Compound & Space group & Case & Theory & Result \\
\hline
In$_3$Si$_2$Zn$_2$ & #12 & - & ML-r2SCAN meta-GGA & unscreened plasma energy of free electrons 6.51 eV \\
Ba$_3$HgO$_8$Zr$_2$ & #70 & temp. 300 K & ML-r2SCAN+rVV10 & lattice thermal conductivity (c) 1.39 W/(m K) \\
CsSe$_3$YZn & #164 & - & ML-r2SCAN+rVV10 shifted to the HSE06 gap & birefringence at 589 nm 0.155 \\
HfIn$_2$ & #194 & - & ML-r2SCAN meta-GGA & reflectance (450 nm) 54.4 % \\
O$_5$S$_2$Y & #55 & - & ML-r2SCAN+U & universal anisotropy index 1.74 \\
AlGe$_3$Sr & #42 & - & ML-r2SCAN meta-GGA & longitudinal sound speed 4.22 km/s \\
Mn$_2$RuSr$_2$ & #71 & - & ML-r2SCAN meta-GGA & log moment slope with log volume 0.32 \\
In7AlAs8 & F-43m & at 300 K & ML-r2SCAN meta-GGA & heat capacity weighted anharmonic linewidth percent of frequency 0.80 \\